# ML estimates for real and hypothetical materials (not first-principles results)

Ca₂Al₃In₂ (C2/m, No. 12)
functional: ML-r2SCAN
650 nm reflectance: 62.3 %

film of tetragonal Ga₂AsP(001) [zincblende (100)] on cubic CdS(110)
functional: ML-r2SCAN+rVV10 with HSE06 band edges
conduction band offset ΔEc (positive if lower in CdS): 0.92 eV

La₂Pt₂In (C2/c, No. 15)
functional: ML-r2SCAN
633 nm reflectance: 56.2 %

InTi₂Pd₉ (P4/mmm, No. 123)
functional: ML-r2SCAN
ε″ (interband, 2 eV): 41.2

YSc3 (Pm-3m)
functional: ML-r2SCAN
shear sound velocity: 2.89 km/s

Lu₂Ti₃Ir (P6₃/mmc, No. 194)
functional: ML-r2SCAN
electron spin polarisation at εF: -2 %

K4MoOsBr4Cl4F4 (P-3m1)
functional: ML-r2SCAN+rVV10 shifted to the HSE06 gap
double refraction at long wavelengths: 0.175

SnC (P3m1, No. 156)
functional: ML-r2SCAN shifted to the HSE06 gap
zero-frequency electronic refractive index: 3.03

Tl3CrSe6 (P-1)
functional: ML-r2SCAN+rVV10
atomic volume: 26.7 Å^3/atom

Sc₃Se₃S (Cm, No. 8)
functional: ML-r2SCAN+rVV10
atomic volume: 21.8 Å^3/atom

Y₃₂MgIn₇Cu₂₄ (P321, No. 150)
functional: ML-r2SCAN
mean interband ε″ (800–2500 nm): 39.0

Ti₂Re (I4/mmm, No. 139)
functional: ML-PBEsol
net magnetic moment μ: 0.000 μB per atom

HgSb2PtS5 (Pca21)
functional: ML-r2SCAN+rVV10
theoretical density: 6.47 g/cm³

BaCa₁₄Y (P6̄m2, No. 187)
functional: ML-r2SCAN
rms band velocity at the Fermi level: 2.30 ×10⁵ m/s

Ir₄AgZn₁₅ (P4/mmm, No. 123)
functional: ML-r2SCAN
resistivity–mean free path product along the worst axis: 21.9 ×10⁻¹⁶ Ω m²

P₆H₈Cl₂N₄S₂ (P2₁/c, No. 14)
functional: ML-r2SCAN+rVV10
shear sound velocity: 2.00 km/s

spinel ZnRh₂O₄
functional: ML-r2SCAN
net magnetic moment μ: 0.000 μB per atom

KSbF6 (Fm-3m)
functional: ML-r2SCAN shifted to the HSE06 gap
estimated absorption onset relative to the band gap: 0.657 eV

BaPuF₅ (Amm2, No. 38)
functional: ML-r2SCAN
maximum ωLO(Γ): 454 cm⁻¹

ScNi5P (P4/mmm)
functional: ML-r2SCAN
elastic stiffness C33: 274 GPa

YZr₃ (Cmcm, No. 63)
functional: ML-r2SCAN+rVV10
ε″ (interband, 2 eV): 27.1

Ta₂Ge₂C (P3̄m1, No. 164)
functional: ML-r2SCAN
shear sound velocity: 2.51 km/s

double perovskite LiPr₂IrO₆
functional: ML-r2SCAN
ZPVE: 60.9 meV per atom

Ce₂NiO₂S₂ (P4̄m2, No. 115)
functional: ML-r2SCAN
minimum Drude plasma frequency over polarization directions: 0.40 eV